Estimates, from a fitted model

# ML-estimated formation enthalpy [eV per atom]; ML-estimated modulus of rigidity [GPa]; ML-estimated atomic volume [Å³]
SiBe2 -0.08, 110, 11.7
PrSi6 -0.20, 50, 19.7
Ca3Ga7N9 -0.8, 78, 12.8
Fm-3m FeCo2Se -0.16, 41, 13.2
DySnW2 -0.16, 64, 19.7
Cu1.92O0.78F0.003N0.297 -0.30, 23, 12.8
Cd2Si3 0.09, 29, 20
Al2In 0.04, 17, 19.8